A fitted model's guesses for real and hypothetical materials (not calculations)

According to ML-r2SCAN+rVV10 with HSE06 band edges, cubic LiCl(100) on orthorhombic Cs2P3(001) has a valence offset (film less substrate) of -5.88 eV.

According to ML-r2SCAN+rVV10 with HSE06 band edges, a film of orthorhombic AuSn4(001) on monoclinic SrSiO3(10-1) (remark: this method failed a lab check) has an electron barrier of 2.08 eV.

At the ML-r2SCAN+rVV10 level, Ni(001) on a tugarinovite-structured WO2(111) substrate (remark: this method failed a lab check) shows a work of separation of 2.39 J/m².

At the ML-r2SCAN with HSE06 band edges level, Mo2N on c-BN(110) (remark: this method failed a lab check) shows an electron barrier of 3.34 eV.

At the ML-r2SCAN with HSE06's shift level, silicon aluminum boron calcium oxynitride glass (Si0.5Al0.3B0.15Ca0.05O1.07N0.437) (remark: a learned potential made the glass; this method failed a lab check) shows a predicted Tauc gap of 5.52 eV.

At the ML-r2SCAN level, SrYGaRhC6 in P4/mmm shows a formation energy of -0.16 eV per atom.

At the ML-r2SCAN+rVV10 level, Al(001) on an antifluorite-structured Li2O(110) substrate (remark: this method failed a lab check) shows a work of separation of 1.15 J/m².

According to ML-r2SCAN, RhPt8 in Immm has a bulk modulus of 267 GPa.